Estimated by a model fitted to DFT

{"formula": "P-3m1 La2O2Se(0001)/P63mc CdBr2(0001) [4H polytype] junction", "xc": "ML-r2SCAN+rVV10", "work per unit area to separate the interface into two free surfaces [J/m²]": 0.37}